Formula, Symmetry, Case, Method, Lattice thermal conductivity (k_L) [W/mK]
Al2MgSiP4, #82, at 300 K, ML-r2SCAN, 38
YF3 (yttrium fluoride), #62, at 300 K, ML-r2SCAN, 4.9
MnSnTiO6 (manganese tin titanium oxide), #4, at 300 K, ML-r2SCAN+U, 13.0
Hf2Ho2Se5Te2, #139, at 300 K, ML-r2SCAN+rVV10, 3.31
BaCu3Mn4O12 (barium copper manganese oxide), #204, at 300 K, ML-r2SCAN+U, 16.2
SrY2Te4 (strontium yttrium telluride), #63, at 300 K, ML-r2SCAN+rVV10, 1.20
Li7TaO6 (lithium tantalum oxide), #146, at 300 K, ML-r2SCAN, 3.8
Al2RbKGe3O10, #81, at 300 K, ML-r2SCAN, 1.26
AlZnPSe, #160, at 300 K, ML-r2SCAN, 23.0
TlF3, Cmcm, at 300 K, ML-r2SCAN, 2.18
BH3, #63, at 300 K, ML-r2SCAN, 8.0
Sr5Ti2O10 (strontium titanium oxide), #20, at 300 K, ML-r2SCAN, 1.49
BiHf4La3H4O16, #19, at 300 K, ML-r2SCAN, 1.78
CrScBAsO6, #3, at 300 K, ML-r2SCAN+U, 7.0
ZnNiV2O7 (zinc nickel vanadium oxide), #2, at 300 K, ML-r2SCAN+U, 3.58
Ni2V2O7 (nickel vanadium oxide), #14, at 300 K, ML-r2SCAN, 8.5